Estimates from a network trained on simulations for known or invented materials:

When a neutral F-site vacancy in orthorhombic AlSF (Fddd) (F-rich conditions) is calculated with ML-DFT-r2SCAN, the formation enthalpy is 6.0 eV.
We ran ML-DFT-r2SCAN on triclinic K5Pd2Co2 (P-1) and found that its plasma energy is 1.7 eV.
When amorphous Ge80Mg20 oxynitride with 60% N is calculated with ML-r2SCAN+rVV10 (remark: a learned potential made the glass), the formation energy E_f is -1.0 eV per atom.
When tetragonal TaK2CsTe4 (110) (I-42m) (from the bulk band edges) is calculated with ML-DFT-HSE06, the IP is 4.3 eV.
When a-Al0.57Ta0.24Ge0.19O1.84 is calculated with an ML model of a learned potential, the ρ_mass is 4.4 g/cm3.
We ran ML-DFT-r2SCAN on a neutral Au-site vacancy in monoclinic AuPdBa4 (C2/c) (Au-rich conditions) and found that its formation enthalpy is 1.6 eV.
When LaCu2SnWO10 (P21/c) is calculated with ML-r2SCAN+rVV10, the shear modulus G is 58 GPa.
When monoclinic SnPdS3 (C2/m) is calculated with ML-r2SCAN+rVV10, the incompressibility is 28 GPa.
We ran ML-r2SCAN+rVV10 with HSE06 band edges on Fm-3m lithium chloride (100)/P-3m1 MgBe2N2(0001) and found that its valence band offset ΔEv (positive if lower in MgBe2N2) is -2.7 eV.
When tetragonal Be2ZnMgS4 (103) (P4/mmm) is calculated with ML-RPBE, the RPBE Ead(CH3) is 1.5 eV.
We ran ML-DFT-HSE06 on LiMgBr3 (R-3) and found that its ε∞ is 3.3.
When monoclinic V5CrMg24O30 (C2/m) is calculated with ML-DFT-HSE06, the ε∞ is 3.4.
When the (001) surface of ZnIn (I41/a) is calculated with ML-DFT-r2SCAN, the work function Φ is 4.1 eV.
When a-Se0.56Mg0.36Ga0.08 is calculated with ML-r2SCAN with HSE06's shift (remark: a learned potential made the glass; this method failed a lab check), the estimated Tauc-plot optical bandgap is 2.5 eV.
When monoclinic IrIn2O5 (100) (C2/c) is calculated with ML-DFT-r2SCAN, the r²SCAN adsorption energy of H2O is -1.0 eV.
When cubic MgAlRu2 (Fm-3m) is calculated with ML-DFT-r2SCAN, the plasma energy is 7.3 eV.